A fitted model's guesses for materials that may not exist.

ML-r2SCAN+rVV10 with HSE06 band edges run on Cu(001) on Y2SiO5(001) (X2 oxyorthosilicate structure) finished: electron barrier = 3.2 eV
ML-DFT-r2SCAN run on Ga5Sb4Te [I4/m, #87] finished: resistivity at 300 K = 24 μΩ cm